The numbers that follow are not calculations or measurements: all are machine-learned estimates of what the specified method would give. Some random noise has been added.

For an interstitial sulfur atom neighboring an interstitial sodium atom (S_i–Na_i) in cuprite (cuprous oxide), the association energy for neutral defects (energy released on pairing) at the ML-estimated DFT-HSE06 level of theory is 1.6 eV.
Modelling Co on Ge's site next to N on Si's site in zinc-blende SiGe (F-43m, an ordered alloy) with ML-estimated DFT-HSE06, one finds that the association energy (neutral defects, positive means attraction) is 1.6 eV.
For a system consisting of S on a host lattice site sitting between the EuSi₂ (ThSi2 type) film and the SiGe(100) surface (remark: an idealized interface), the ML-estimated DFT-r2SCAN segregation energy (minimum dopant energy over interface sites minus its energy within the semiconductor) is about -1.7 eV.
The value we adopt for the ML-estimated DFT-r2SCAN segregation energy (best interface site versus semiconductor bulk, negative values favour pile-up) of the Ti_i defect at the interface that Si(111) forms with Er₅Si₃ (Mn5Si3 type) (remark: an idealized interface) is -1.7 eV.
According to ML-estimated DFT-r2SCAN, the bulk-to-interface transfer energy (dopant energy at the best interface site minus that in the semiconductor) for substitutional S at the interface between In and SiGe(100) (remark: an idealized interface) equals -1.4 eV.
